Approximate values from a learned model for known or invented materials:

Within ML-r2SCAN with HSE06 band edges, VSi$_{2}$ on 3C-SiC(001) (remark: this method failed a lab check) is found to have an electron barrier of 0.40 eV.